* tetragonal Mg3Mn3Zn2Ga5Rh2 (#99): ML-DFT-r2SCAN ωp 3.8 eV
* triclinic ScMg3W6Si8 (#1): ML-DFT-r2SCAN ωp 1.9 eV